Approximate values from a learned model for possibly hypothetical materials (not simulated directly)

Compound & Symmetry & Theory & Best-axis ρλ [×10⁻¹⁶ Ω m²] \\
\hline
LaNi2Sb2 & P4/nmm & ML-DFT-r2SCAN & 16.3 \\